Estimates only: a machine-learned model predicted what each named method would give, and no value below is a calculation or measurement. Some random noise has been added.

Density functional theory with ML-DFT (r2SCAN) puts the interfacial segregation energy (energy at the preferred interface site, taking the semiconductor interior as zero) for ZrGe2 on Ge(111) with interstitial Mo at the interface (remark: an idealized interface) at about -2.9 eV.
If you need the E_b (positive means attraction) for neutral defects for the La–W complex (La_Sn–W_i) in tetragonal tin monoxide, ML-hybrid DFT (HSE06) gives 0.15 eV.
When an interface between amorphous Y0.6B0.4O1.5 and Si(001) containing Se at a site normally held by Si (remark: an idealized interface; a learned potential made the glass) is treated with ML-DFT (r2SCAN), the interfacial segregation energy (energy at the preferred interface site, taking the semiconductor interior as zero) is -1.3 eV.
System: one Pd atom in an interstitial position bound to the P4V complex in diamond-cubic germanium; functional: ML-hybrid DFT (HSE06); capture energy (drop in energy on adding one neutral interstitial to the neutral cluster): 3.29 eV.
For the interfacial segregation energy (energy at the preferred interface site, taking the semiconductor interior as zero) for Y2In (relaxed from COD 1539401) on Si(111) with the In-on-Si substitution at the interface (remark: an idealized interface), the ML-DFT (r2SCAN) value is -1.9 eV.
The ML-hybrid DFT (HSE06) value of the binding energy (positive if they attract) (between neutral defects) for W on Si's site next to interstitial Hf in diamond cubic Si (Fd-3m) is about 2.6 eV.
As for calcium substituting for silicon neighboring tin substituting for silicon in zincblende SiGe (ordered alloy), the pair binding energy for neutral defects (positive if bound) with ML-hybrid DFT (HSE06) comes out at about 0.2 eV.
